Estimated by a model fitted to DFT

{"formula": "Cmcm Hf3AlN(001)/C2/c MgGeO3(11-1) interface", "xc": "ML-predicted r2SCAN+rVV10", "remark": "this method failed a lab check: work of separation", "work of separation [J/m²]": 2.3}
{"formula": "R-3m BaGeF6(11-20)/P63mc BeO(11-20) interface", "xc": "ML-predicted r2SCAN+rVV10", "work of separation [J/m²]": 0.4}
{"formula": "P-3m1 MgBr2(0001)/C2/m Gd3BiO3(20-1) interface", "xc": "ML-predicted r2SCAN+rVV10", "work of separation [J/m²]": 0.7}
{"formula": "F-43m ErAuSn(110)/F-43m CdS(110) interface", "xc": "ML-predicted r2SCAN+rVV10", "work of separation [J/m²]": 1.4}
{"formula": "Pm-3m Na3OCl(110)/R-3c LaAlO3(10-14) interface", "xc": "ML-predicted r2SCAN+rVV10", "work of separation [J/m²]": 0.9}
{"formula": "Fm-3m HfN(100) on P212121 Ag2GeO3(001)", "xc": "ML-predicted r2SCAN+rVV10", "remark": "this method failed a lab check: work of separation", "work of separation [J/m²]": 2.4}
{"formula": "Pm-3m ScRh3(110)/Pnma BaCO3(001) interface", "xc": "ML-predicted r2SCAN+rVV10", "remark": "this method failed a lab check: work of separation", "work of separation [J/m²]": 1.3}
{"formula": "Fm-3m Th(100) on P41212 SiO2(100)", "xc": "ML-predicted r2SCAN+rVV10", "remark": "this method failed a lab check: work of separation", "work of separation [J/m²]": 2.7}